Surrogate-model predictions

Pm-3m BaNbO3(100) on Fm-3m NdTe(100); ML-r2SCAN+rVV10; work of separation (WoS): 1.29 J m⁻²
Pm-3m CsAu(110) on F-43m AlSb(110); ML-r2SCAN+rVV10; work of separation (WoS): 0.69 J m⁻²
β-K$_2$SO$_4$(100)/cubic ZnGa$_2$O$_4$(111) stack; ML-r2SCAN+rVV10; work of separation (WoS): 1.42 J m⁻²
Pnma ZrPtGe(001) on P63/mcm Sc5Ge3(0001); ML-r2SCAN+rVV10; work of separation (WoS): 3.43 J m⁻²
Pnma Sb2S3(101) on F-43m SiGe(110); ML-r2SCAN+rVV10; work of separation (WoS): 1.08 J m⁻²
cubic Rb$_2$SnCl$_6$(100)/cubic SrO(100) stack; ML-r2SCAN+rVV10; work of separation (WoS): 0.24 J m⁻²
γ-Bi$_2$MoO$_6$(120)/cubic TlBr(110) stack; ML-r2SCAN+rVV10; work of separation (WoS): 0.39 J m⁻²
hexagonal TaSi$_2$(10$\bar{1}$0)/hexagonal TiSe(10$\bar{1}$0) stack; ML-r2SCAN+rVV10; work of separation (WoS): 1.77 J m⁻²
cubic LaSb(100)/D03 Fe$_3$Al(100) stack; ML-r2SCAN+rVV10; work of separation (WoS): 2.05 J m⁻²
cubic Sc$_3$InN(110)/tetragonal MnIr(110) stack; ML-r2SCAN+rVV10; work of separation (WoS): 2.97 J m⁻²
P63/mmc Zr(0001) on P63/mmc Tc(10-10); ML-r2SCAN+rVV10; work of separation (WoS): 4.86 J m⁻²
Pmmn RuB2(001) on P-3m1 Ti2O(10-10); ML-r2SCAN+rVV10; work of separation (WoS): 6.39 J m⁻²
Im-3m Mo(100) on Fm-3m NaH(100); ML-r2SCAN+rVV10 (remark: this method failed a lab check: work of separation); work of separation (WoS): 1.24 J m⁻²
monoclinic MoO$_2$(10$\bar{1}$)/rhombohedral RbLuO$_2$(0001) stack; ML-r2SCAN+rVV10 (remark: this method failed a lab check: work of separation); work of separation (WoS): 0.67 J m⁻²
P63/mmc Cr2AlC(0001) on Fm-3m InTe(111); ML-r2SCAN+rVV10; work of separation (WoS): 2.58 J m⁻²
P4/nmm Ba2OTe(001) on P4/nmm BaHCl(001); ML-r2SCAN+rVV10; work of separation (WoS): 0.18 J m⁻²
cubic YSe(100)/tetragonal Sr$_2$TiO$_4$(001) stack; ML-r2SCAN+rVV10 (remark: this method failed a lab check: work of separation); work of separation (WoS): 1.45 J m⁻²
tetragonal CuMnAs(001)/cubic Cs$_2$PbCl$_6$(100) stack; ML-r2SCAN+rVV10 (remark: this method failed a lab check: work of separation); work of separation (WoS): 0.44 J m⁻²
tetragonal Hf$_3$Te$_2$(001)/orthorhombic SrNbO$_3$(010) stack; ML-r2SCAN+rVV10; work of separation (WoS): 0.87 J m⁻²
L10 NbIr(110)/hexagonal NbN(10$\bar{1}$1) stack; ML-r2SCAN+rVV10; work of separation (WoS): 4.49 J m⁻²
cubic LaNi$_2$(100)/cubic TiC(100) stack; ML-r2SCAN+rVV10; work of separation (WoS): 2.63 J m⁻²
Pa-3 RuS2(100) on Ibam SiS2(010); ML-r2SCAN+rVV10; work of separation (WoS): 0.76 J m⁻²
Pm-3m SrTl(110) on F-43m CdS(100); ML-r2SCAN+rVV10 (remark: this method failed a lab check: work of separation); work of separation (WoS): 1.33 J m⁻²
P63mc ZnO(0001)B on F-43m BAs(111)B; ML-r2SCAN+rVV10; work of separation (WoS): 2.16 J m⁻²